Estimated by a model fitted to DFT

## Sc2O3 (Ia-3), Cl migration by the vacancy mechanism, bixbyite, on O's site, paired with a vacancy of O, charge +3
estimated r2SCAN meta-GGA results
migration barrier: 1.83 eV

## rock-salt MgO, magnesium-vacancy-assisted migration of magnesium-site germanium, q=0
estimated r2SCAN meta-GGA results
migration barrier: 2.46 eV